Output of a DFT surrogate (not calculations):

| compound | functional | remark | threshold voltage shift [V] |
|---|---|---|---|
| amorphous SiO2/HfO2 with an oxide layer of 50% Li and 50% Sr | ML-r²SCAN | a learned potential made the glass; this method failed a lab check; the HfO2 is largely crystalline | -1.05 |
| amorphous SiO2/HfO2 with a mixed-oxide dipole layer (50% Be, 50% Nb, 3.6×10¹⁴ cations/cm²) | ML-r²SCAN | a learned potential made the glass; this method failed a lab check; the HfO2 is largely crystalline | -0.03 |
| amorphous SiO2–HfO2 dielectric stack incorporating a layer of Sc–Sr–O with cation fractions of 75% Sc and 25% Sr | ML-r²SCAN | a learned potential made the glass; this method failed a lab check; the HfO2 is largely crystalline | -0.45 |
| amorphous SiO2–HfO2 dielectric stack incorporating a layer of Ac–Sr–O with cation fractions of 50% Ac and 50% Sr | ML-r²SCAN | a learned potential made the glass; this method failed a lab check; the HfO2 is largely crystalline | -0.92 |
| amorphous SiO2–HfO2 dielectric stack incorporating a layer of Sn–P–O with cation fractions of 75% Sn and 25% P | ML-r²SCAN | a learned potential made the glass; this method failed a lab check; the HfO2 is largely crystalline | -0.16 |
| amorphous SiO2/HfO2 with a mixed-oxide dipole layer (50% Ta, 50% Zr, 10.9×10¹⁴ cations/cm²) | ML-r²SCAN | a learned potential made the glass; this method failed a lab check; the HfO2 is largely crystalline | -0.12 |
| amorphous SiO2–HfO2 dielectric stack incorporating a layer of V–Li–O with cation fractions of 75% V and 25% Li | ML-r²SCAN | a learned potential made the glass; this method failed a lab check; the HfO2 is largely crystalline | -0.52 |
| amorphous SiO2–HfO2 dielectric stack incorporating a layer of Ti–Lu–O with cation fractions of 75% Ti and 25% Lu | ML-r²SCAN | a learned potential made the glass; this method failed a lab check; the HfO2 is largely crystalline | -0.06 |